Estimates for ideal, clean interfaces

compound; theory; remark; work of separation [J/m²]
P4₂/mnm MoO₂(001)/P4/mbm Nb₃Si₂(100) interface; estimated r²SCAN+rVV10; -; 3.51
Fm3̄m LiI(110)/Fm3̄m LiCl(100) interface; estimated r²SCAN+rVV10; -; 0.23
R-3m RbSmS2(0001) on I-42d AgInS2(101); estimated r²SCAN+rVV10; -; 0.33
P4/mmm CuAu(110)/P6̄m2 MoC(112̄0) interface; estimated r²SCAN+rVV10; -; 3.02
Fm3̄m ScSb(100)/Fm3̄m Cu(111) interface; estimated r²SCAN+rVV10; -; 1.88
Im3̄m Fe(100)/F4̄3m CdSe(100) interface; estimated r²SCAN+rVV10; this method failed a lab check: work of separation; 1.63
Li(110) on InTaO4(010) (wolframite structure); estimated r²SCAN+rVV10; this method failed a lab check: a work of adhesion's change between two substrates; 2.47
P4/mbm Mo₃B₂(100)/P4/mbm Ta₃B₂(100) interface; estimated r²SCAN+rVV10; -; 8.17
Al(001) bonded to Ca-ended orthorhombic perovskite-type CaSnO₃(010); estimated r²SCAN+rVV10; this method failed a lab check: a work of adhesion's change between two substrates; 1.4
Pm3̄m RuAl(100)/P4̄m2 AlGaAs₂(112) [zincblende (110)] interface; estimated r²SCAN+rVV10; this method failed a lab check: work of separation; 3.86
I4/mmm VNi3(001) on Pm-3m Ca3BiN(100); estimated r²SCAN+rVV10; this method failed a lab check: work of separation; 2.12
Fm-3m NaCl(110) on F-43m CuBr(110); estimated r²SCAN+rVV10; -; 0.5
RuAl(110) bonded to CoO-ended delafossite-type PtCoO₂(011̄1); estimated r²SCAN+rVV10; this method has passed no lab check, and failed one on pairs that react; 2.87
P6̄m2 LiPd(0001)/P2₁/m Nb₂Se₃(101̄) interface; estimated r²SCAN+rVV10; -; 1.74
I4₁md NbAs(103)/Pmc2₁ InGaN₂(010) [wurtzite (10-10)] interface; estimated r²SCAN+rVV10; this method failed a lab check: work of separation; 1.87
I-42d CdSnAs2(100) on I-42d CdSiAs2(101); estimated r²SCAN+rVV10; -; 0.78
Fm3̄m Au(100)/Pm3̄m YPd₃(100) interface; estimated r²SCAN+rVV10; -; 3.56
Zn(0001) on Nb-ended Nb2AlC(0001) (211 MAX structure); estimated r²SCAN+rVV10; this method has passed no lab check, and failed one on pairs that react; 3.43
I4/mcm Nb₅Ge₃(110)/I4̄3m Pd₁₆S₇(110) interface; estimated r²SCAN+rVV10; -; 3.97
P-3m1 Li2CeP2(0001) on Pnma Sn2S3(001); estimated r²SCAN+rVV10; -; 0.41
Fm3̄m Au(110)/I4/m Ti₄O₅(100) interface; estimated r²SCAN+rVV10; -; 2.36
Fm-3m Ca(111) on Pnnm InS(010); estimated r²SCAN+rVV10; this method failed a lab check: work of separation; 2.45
Pm-3m AuZn(111) on P63/mmc Hf(0001); estimated r²SCAN+rVV10; -; 3.71
Fd3̄m YPt₂(111)/Fm3̄m Pt(100) interface; estimated r²SCAN+rVV10; -; 4.93
P6₃/mmc Tc(0001)/P6/mmm TaB₂(0001) interface; estimated r²SCAN+rVV10; -; 5.49
Pnma NiGe(001) on P63/mmc Mo2GaC(10-12); estimated r²SCAN+rVV10; -; 2.7
Pm3̄m ScPd₃(110)/F4̄3m VFeSb(110) interface; estimated r²SCAN+rVV10; this method failed a lab check: work of separation; 3.41
TiAl(101) bonded to rock salt-type HfN(110); estimated r²SCAN+rVV10; this method has passed no lab check, and failed one on pairs that react; 3.35
Pa3̄ PdSb₂(100)/Pm3̄m KZnF₃(100) interface; estimated r²SCAN+rVV10; this method failed a lab check: work of separation; 0.44
Fm3̄m InTe(100)/I4/mmm Pt₂Si(100) interface; estimated r²SCAN+rVV10; -; 1.35
Ir(111) on ZrO2(001) (tetragonal zirconia structure); estimated r²SCAN+rVV10; this method failed a lab check: a work of adhesion's change between two substrates; 1.44
F4̄3m InAs(110)/R3c BiAlO₃(112̄0) interface; estimated r²SCAN+rVV10; -; 0.95